LiFeNiSc (F-43m), (100) surface / ML-DFT (r2SCAN) / surface formation energy 1.39 J/m2
RbNaDy2Sn6GeO12 (R-3m), (0001) surface / ML-DFT (r2SCAN) / surface formation energy 0.21 J/m2
orthorhombic Nb5Ir (Cmmm, #65), (001) face / ML-DFT (r2SCAN) / surface formation energy 2.55 J/m2
SrPd3As2 (C2/m), (11-3) surface / ML-DFT (r2SCAN) / surface formation energy 0.82 J/m2